Estimates for ideal, clean interfaces

film of PtTe2 (0001) (P-3m1) on Nb3B2 (111) (P4/mbm) by estimated r2SCAN+rVV10 → work of separation per unit area 2.13 J/m²